| Compound | Space group | Method | Result |
|---|---|---|---|
| Sr2NdNbO6 | P-1 | ML-r2SCAN meta-GGA | maximum IR mode intensity 1427 km/mol |
| MgPd5Ga2 | Immm | ML-r2SCAN meta-GGA | cohesive energy 4.11 eV per atom |
| Na2InSn2Cl7 | Imm2 | ML-r²SCAN+rVV10 | predicted SOC-corrected band gap 2.03 eV |
| Fe2(SiN2)3 | P2_1/c | ML-r2SCAN meta-GGA | C11 306 GPa |